Calculated results with some random noise added

hexagonal BN (P6_3/mmc, #194), Ag interstitial migration, +1 charge state; approximate r2SCAN; migration energy for two-dimensional diffusion in the (0 0 1) plane: 0.03 eV
Ge (Fd-3m), Bi migration by the vacancy mechanism, diamond-cubic, on Ge's site, paired with a vacancy of Ge, charge -2, unpaired electrons: 1; approximate HSE06 (remark: At the lowest form or the saddle a carrier is only weakly bound, and spreads over much of the supercell; The program warned of excitonic_instability at the lowest form or on the highest hop, so an electronic state may not be the lowest); migration barrier for 3D percolation: 1.22 eV
rhombohedral LiO3Ta (R3c, #161), Cu interstitial migration, +1 charge state; approximate r2SCAN; migration energy for two-dimensional diffusion in the (0 0 1) plane: 0.48 eV
ZnSe (F-43m), Fe migration by the interstitial mechanism, zinc-blende, charge +2, unpaired electrons: 4; approximate r2SCAN; migration barrier for 3D percolation: 0.19 eV